Machine-learning estimates (not first-principles results)

At the ML-RPBE level, CaCoO3 (211) (Pm-3m) shows a DFT-RPBE adsorption energy E_ads of N of 1.64 eV.

According to ML-RPBE, Si4CdAs3 (11-2) (P21/m) has a DFT-RPBE adsorption energy E_ads of H of -0.52 eV.